Bi3NiHf2Yb [I222, no. 23] / ML-r2SCAN (remark: probably metallic, and in good metals electrons carry most of the heat) / minimum lattice thermal conductivity: 0.472 W/(m K)
Ba4Ga2Co3Ag2Pt9 [P4mm] / ML-r2SCAN / daylight through a 10 nm film: 26.4 %